Neural-network predictions for known or invented materials (not calculations).

crystal & symmetry & system & method & remark & result \\
\hline
Mg$_{2}$B & #58 & - & ML-r2SCAN meta-GGA & - & resistivity at 300 K 8.8 μΩ cm \\
Sc$_{2}$TaN$_{3}$ & #194 & - & ML-r2SCAN meta-GGA & - & shear modulus 201 GPa \\
Sb(0001)/single-layer MoSSe (S side down) & - & - & ML-r²SCAN+rVV10 & - & unrelaxed work of separation 0.26 J/m² \\
Ba$_{4}$Ta$_{3}$PdRh$_{3}$O$_{21}$ & #149 & - & ML-r2SCAN meta-GGA & - & shear modulus 34.8 GPa \\
HfTe$_{2}$(0001) on top of HgCdTe$_{2}$(100) [zincblende (110)] & - & - & ML-r²SCAN+rVV10 & this method failed a lab check & work of separation 0.19 J/m² \\
amorphous Si57Sr35Y8 oxynitride with 35% N & - & - & an ML model of a learned potential & - & density 3.63 g/cm³ \\
Zn$_{4}$TeSeO$_{6}$F$_{4}$ & #4 & - & ML-r²SCAN and HSE06 & - & electronic permittivity 3.06 \\
BaMg$_{2}$Bi$_{2}$(0001) on top of Cu(111), fit 3 & - & - & ML-r²SCAN+rVV10 & this method failed a lab check & work of separation 1.62 J/m² \\
Ba$_{2}$BiFeSe$_{5}$(210) surface & #62 & - & ML-r2SCAN meta-GGA & - & ionization potential 4.86 eV \\
Sc$_{2}$RhSb(311) surface & #225 & - & ML-r2SCAN meta-GGA & - & work function 3.48 eV \\
amorphous indium silicon zinc oxide (In$_{0.63}$Si$_{0.22}$Zn$_{0.15}$O$_{1.535}$) & - & - & ML-r²SCAN+rVV10 & a learned potential made the glass & formation energy -2.06 eV/atom \\
monolayer PbI2 on Re(10-10) & - & - & ML-r²SCAN+rVV10 with HSE06 band edges & this method failed a lab check & electron barrier -0.14 eV \\
Ir$_{3}$Cu/a-ZrO$_{2}$ & - & - & ML-r2SCAN meta-GGA & a learned potential made the glass & unrelaxed work of separation 1.86 J/m² \\
MnPd12Ga3 & P4/mmm & - & ML-r2SCAN meta-GGA & - & predicted band gap 0.00 eV \\
strontium azide (Sr(N$_{3}$)$_{2}$) & #70 & - & ML-r2SCAN meta-GGA & - & mean lattice thermal conductivity with one isotope of each element at 300 K by the Boltzmann equation in r2SCAN 1.63 W/(m K) \\
Li$_{5}$Mg$_{6}$Zn$_{4}$Al$_{5}$S$_{20}$ & #8 & - & ML-r2SCAN meta-GGA & - & electronic permittivity by r2SCAN 4.15 \\
Al$_{3}$Fe$_{3}$Ge$_{2}$Pd & #1 & - & ML-r2SCAN meta-GGA & - & plasma frequency 1.88 eV \\
Li$_{3}$Ba$_{2}$NbN$_{4}$(001) surface & #15 & from the bulk band edges & ML-HSE06 hybrid DFT & - & ionization potential 3.36 eV \\
GdCd$_{3}$Se$_{4}$O$_{13}$ & #64 & - & ML-r2SCAN meta-GGA & - & electronic permittivity by r2SCAN 3.77 \\
In$_{0.3125}$Al$_{0.6875}$N/In$_{0.1875}$Al$_{0.1875}$Ga$_{0.625}$N interface, pseudomorphic on GaN(0001) & - & - & ML-HSE06 + SOC & this method failed a lab check & hole barrier from the first layer into the second -0.08 eV \\
Cu$_{2}$CdSiTe$_{4}$ & #121 & In$_\text{Cd}$ defect & ML-DD-RSH-CAM & further charges may be stable & transition level above valence band (0/-1) 1.40 eV \\
Se$_{2}$H$_{8}$F$_{6}$O$_{2}$ & #23 & - & ML-r²SCAN+rVV10 & - & hole mass 3.5 m_e \\
IrO$_{2}$(110)/single-layer PtSe$_{2}$ & - & - & ML-r²SCAN+rVV10 with HSE06 band edges & this method failed a lab check & electron barrier 1.06 eV \\
crystalline Ga$_{3}$WC$_{4}$/a-Al$_{2}$O$_{3}$ & - & - & ML-r2SCAN meta-GGA & a learned potential made the glass; this method failed a lab check & effective work function 4.03 eV \\